ML-r2SCAN+rVV10 with HSE06 band edges predicts that Pm-3m TmTl(111) on F-43m ScPdSb(100) (remark: this method failed a lab check; 4f levels left out) has an electron barrier of 0.40 eV.
ML-r2SCAN+rVV10 with HSE06 band edges gives a tetragonal Cr5B3(112)/tetragonal YPO4(100) stack (remark: this method failed a lab check) an electron barrier of 3.04 eV.
ML-r2SCAN+rVV10 with HSE06 band edges gives an anti-ThCr2Si2-type Gd2BiO2(001)/rhombohedral CuAlO2(01-12) stack (remark: this method failed a lab check; 4f levels left out) an electron barrier of 1.16 eV.
ML-r2SCAN+rVV10 with HSE06 band edges predicts that a hexagonal C(0001)/Ca3AsN3(100) [Cmcm] stack (remark: this method failed a lab check) has an electron barrier of 1.01 eV.
ML-r2SCAN+rVV10 with HSE06 band edges predicts that C2/m NbAs2(001) on Fd-3m Si(110), fit 2 (remark: this method failed a lab check) has an electron barrier of 0.63 eV.
ML-r2SCAN+rVV10 with HSE06 band edges predicts that an antiperovskite Ti3InN(100)/SrAs2O6(100) [Pa-3] stack (remark: this method failed a lab check) has an electron barrier of 0.32 eV.
ML-r2SCAN+rVV10 with HSE06 band edges gives a B2 TbMg(100)/orthorhombic LaYO3(100) stack (remark: this method failed a lab check; 4f levels left out) an electron barrier of 1.63 eV.
ML-r2SCAN+rVV10 with HSE06 band edges gives a hexagonal Co(10-10)/orthorhombic SrZrO3(010) stack (remark: this method failed a lab check) an electron barrier of 2.00 eV.
ML-r2SCAN+rVV10 with HSE06 band edges gives a rutile IrO2(100)/monoclinic NiPS3(001) stack (remark: this method failed a lab check) an electron barrier of 1.79 eV.
ML-r2SCAN+rVV10 with HSE06 band edges gives a tetragonal PaAs2(001)/orthorhombic AlInN2(100) [wurtzite (11-20)] stack (remark: this method failed a lab check) an electron barrier of 0.53 eV.
ML-r2SCAN+rVV10 with HSE06 band edges gives a cubic Ir(111)/orthorhombic InSbS3(001) stack (remark: this method failed a lab check) an electron barrier of 0.59 eV.
ML-r2SCAN+rVV10 with HSE06 band edges gives Fd-3m LaPt2(110) on Fm-3m MgO(100) (remark: this method failed a lab check) an electron barrier of 2.87 eV.
ML-r2SCAN+rVV10 with HSE06 band edges predicts that Fm-3m Al(111) on Pm-3m ScF3(110) (remark: this method failed a lab check) has an electron barrier of 1.61 eV.
ML-r2SCAN+rVV10 with HSE06 band edges gives a bcc Ta(110)/tetragonal BiOCl(001) stack (remark: this method failed a lab check) an electron barrier of -0.32 eV.
ML-r2SCAN+rVV10 with HSE06 band edges predicts that an AlB2-type YSi2(10-11)/orthorhombic Al2TiO5(011) stack (remark: this method failed a lab check) has an electron barrier of 0.62 eV.
ML-r2SCAN+rVV10 with HSE06 band edges gives an orthorhombic PtGe(001)/orthorhombic SiS2(010) stack (remark: this method failed a lab check) an electron barrier of 1.16 eV.
ML-r2SCAN+rVV10 with HSE06 band edges gives a WC-type MoP(10-10)/monoclinic Ag2SiS3(001) stack (remark: this method failed a lab check) an electron barrier of 1.59 eV.
ML-r2SCAN+rVV10 with HSE06 band edges gives a cubic Pd3Sn(100)/orthorhombic SiSe2(010) stack (remark: this method failed a lab check) an electron barrier of 0.89 eV.
ML-r2SCAN+rVV10 with HSE06 band edges gives Fm-3m TiN(100) on C2/m Lu2Si2O7(010), fit 2 (remark: this method failed a lab check) an electron barrier of 2.24 eV.
ML-r2SCAN+rVV10 with HSE06 band edges predicts that a tetragonal Ni3P(100)/orthorhombic GeF2(011) stack (remark: this method failed a lab check) has an electron barrier of 2.66 eV.
ML-r2SCAN+rVV10 with HSE06 band edges gives a fcc Cu(111)/Ruddlesden-Popper Ba2ZrS4(001) stack (remark: this method failed a lab check) an electron barrier of -0.65 eV.
ML-r2SCAN+rVV10 with HSE06 band edges gives Pm-3m SrHg(110) on P41212 MgAs4(100) (remark: this method failed a lab check) an electron barrier of 0.62 eV.
ML-r2SCAN+rVV10 with HSE06 band edges predicts that Pmmn Cu3Sn(001) on C2/m Y2Si2O7(010) (remark: this method failed a lab check) has an electron barrier of 3.12 eV.
ML-r2SCAN+rVV10 with HSE06 band edges predicts that P63/mmc NiSb(10-10) on F-43m ZnS(100) (remark: this method failed a lab check) has an electron barrier of 1.82 eV.
ML-r2SCAN+rVV10 with HSE06 band edges gives an orthorhombic NiGe(001)/hexagonal BN(0001) stack (remark: this method failed a lab check) an electron barrier of 2.86 eV.
ML-r2SCAN+rVV10 with HSE06 band edges predicts that a CsCl-type TmTl(100)/cubic SiC2N4(111) stack (remark: this method failed a lab check; 4f levels left out) has an electron barrier of 1.80 eV.
ML-r2SCAN+rVV10 with HSE06 band edges predicts that a hexagonal AuSn(10-10)/cubic La2O3(110) stack (remark: this method failed a lab check) has an electron barrier of 1.77 eV.
ML-r2SCAN+rVV10 with HSE06 band edges predicts that a rhombohedral Sb(0001)/tetragonal K2PdCl4(001) stack (remark: this method failed a lab check) has an electron barrier of 1.55 eV.
ML-r2SCAN+rVV10 with HSE06 band edges predicts that a γ′-Cu3Al(001)/4H SiC(11-20) stack (remark: this method failed a lab check) has an electron barrier of 1.72 eV.
ML-r2SCAN+rVV10 with HSE06 band edges predicts that a hexagonal Mg(0001)/trigonal CaMg2N2(0001) stack, fit 2 (remark: this method failed a lab check) has an electron barrier of 2.19 eV.
ML-r2SCAN+rVV10 with HSE06 band edges predicts that a pyrite-type PdAs2(111)/cubic GaN(100) stack (remark: this method failed a lab check) has an electron barrier of 1.08 eV.
ML-r2SCAN+rVV10 with HSE06 band edges gives a cubic TiC(100)/orthorhombic Sb2S3(100) stack (remark: this method failed a lab check) an electron barrier of 0.67 eV.